formula, space group, method, remark, result
Cmcm BaPd(010) on P213 FeSi(100), -, ML-r2SCAN+rVV10 with HSE06 band edges, this method failed a lab check, electron barrier height 0.8 eV
intermetallic La2MgNi16(10-17) slab, R3m, ML-r²SCAN, -, surface energy 1.8 J m⁻²